Surrogate-model predictions

1. theta-Al2O3 in C2/m, Ge on Al's site next to Si on O's site: surrogate HSE06 hybrid DFT (remark: shallow levels aren't counted) (-/0) charge transition level above the VBM 4.34 eV
2. monoclinic zirconium oxide in #14, Zr-site Re adjacent to Zr-site Nb: estimated HSE06 hybrid DFT (remark: shallow levels aren't counted) (0/+) charge transition level above the VBM 3.76 eV
3. monoclinic hafnium dioxide in #14, Hf-site Sr adjacent to Hf-site Ba: ML-estimated HSE06 hybrid DFT (remark: shallow levels aren't counted) (4-/2-) charge transition level above the VBM 2.27 eV
4. GaN (gallium(III) nitride), vanadium interstitial adjacent to a K interstitial: surrogate HSE06 hybrid DFT (remark: shallow levels aren't counted) (2+/3+) charge transition level above the VBM 1.61 eV